Estimated by a model fitted to DFT

| Compound | Symmetry | System | Theory | Result |
|---|---|---|---|---|
| bulk 2H-MoS2 | - | W atom occupying a Mo site beside Nb in place of one Mo atom | ML-predicted HSE06 | binding energy for Nb_Mo(-1) + W_Mo(0) → Nb_Mo–W_Mo(-1) -0.13 eV |
| bixbyite In2O3 | - | complex of Hf substituting for In and interstitial Li at nearest-neighbour separation | ML-predicted HSE06 | binding energy at E_F = the conduction band's bottom -0.34 eV |
| polar orthorhombic HfO2 | - | La on Hf's site next to P on Hf's site | ML-estimated HSE06 | binding energy of the neutral pair 4.48 eV |
| diamond cubic Si | Fd-3m | Fe_i-Li_i complex | ML-predicted HSE06 | binding energy of the neutral pair 0.17 eV |